Machine-learning estimates, not calculations

ML-predicted HSE06 gives Br on the O site next to C replacing an O atom in monoclinic HfO2 [P21/c] a binding energy (positive if they attract) (Br_O(+1) + C_O(-2) → Br_O–C_O(-1)) of 0.88 eV. ML-HSE06 gives the 1NN complex of one F atom in place of a host O atom with an extra O atom between lattice sites in α-Al2O3 (remark: shallow levels aren't counted) a location of ε(-1/-3) above the valence band edge of 8.06 eV. estimated HSE06 predicts that the N_Si-Fe_i complex in diamond cubic Si (remark: shallow levels aren't counted) has a location of ε(0/-1) above the valence band edge of 1.1 eV. estimated HSE06 gives substitutional Mg on the Si site as a nearest neighbour of a single Fe atom replacing Si in 4H-SiC [P63mc] (remark: shallow levels aren't counted) a transition level below conduction band (0/-1) of 2.35 eV.